{"formula": "1L WSe₂/NiSi₂(110) interface", "xc": "ML-r2SCAN+rVV10 with HSE06 band edges", "remark": "this method failed a lab check", "n-type barrier height [eV]": 1.22}
{"formula": "1L α-In₂Se₃ (octahedral In down)/TiN(100) interface", "xc": "ML-r2SCAN+rVV10 with HSE06 band edges", "remark": "this method failed a lab check", "n-type barrier height [eV]": -0.55}
{"formula": "1L TiS₃/Pt₃Sn(111) interface", "xc": "ML-r2SCAN+rVV10 with HSE06 band edges", "remark": "this method failed a lab check", "n-type barrier height [eV]": 0.21}
{"formula": "1L SnO/TiC(100) interface", "xc": "ML-r2SCAN+rVV10 with HSE06 band edges", "remark": "this method failed a lab check", "n-type barrier height [eV]": 1.59}
{"formula": "monolayer PbI2 on AuIn2(111)", "xc": "ML-r2SCAN+rVV10 with HSE06 band edges", "remark": "this method failed a lab check", "n-type barrier height [eV]": -0.10}
{"formula": "1L SnSe/RuAl(110) interface", "xc": "ML-r2SCAN+rVV10 with HSE06 band edges", "remark": "this method failed a lab check", "n-type barrier height [eV]": 0.69}
{"formula": "monolayer InSe on TiTe2", "xc": "ML-r2SCAN+rVV10 with HSE06 band edges", "remark": "this method failed a lab check", "n-type barrier height [eV]": 0.92}
{"formula": "1L MoSSe (S side down)/PtTe interface", "xc": "ML-r2SCAN+rVV10 with HSE06 band edges", "remark": "this method failed a lab check", "n-type barrier height [eV]": 0.55}
{"formula": "monolayer arsenene on Ca2N", "xc": "ML-r2SCAN+rVV10 with HSE06 band edges", "remark": "this method failed a lab check", "n-type barrier height [eV]": 0.56}
{"formula": "1L TiS₃/NbSe₂ interface", "xc": "ML-r2SCAN+rVV10 with HSE06 band edges", "remark": "this method failed a lab check", "n-type barrier height [eV]": 0.85}
{"formula": "1L WSSe (S side down)/Ca₂N interface", "xc": "ML-r2SCAN+rVV10 with HSE06 band edges", "remark": "this method failed a lab check", "n-type barrier height [eV]": 0.49}
{"formula": "monolayer SnS on Tl(10-10)", "xc": "ML-r2SCAN+rVV10 with HSE06 band edges", "remark": "this method failed a lab check", "n-type barrier height [eV]": 0.66}
{"formula": "1L MoSe₂/Tl(0001) interface", "xc": "ML-r2SCAN+rVV10 with HSE06 band edges", "remark": "this method failed a lab check", "n-type barrier height [eV]": 0.36}
{"formula": "1L phosphorene/NbS₂ interface", "xc": "ML-r2SCAN+rVV10 with HSE06 band edges", "remark": "this method failed a lab check", "n-type barrier height [eV]": 1.34}
{"formula": "1L PtTe₂/1T-TaS₂ interface", "xc": "ML-r2SCAN+rVV10 with HSE06 band edges", "remark": "this method failed a lab check", "n-type barrier height [eV]": 0.84}
{"formula": "1L GaTe/Tl(101̄0) interface", "xc": "ML-r2SCAN+rVV10 with HSE06 band edges", "remark": "this method failed a lab check", "n-type barrier height [eV]": 0.39}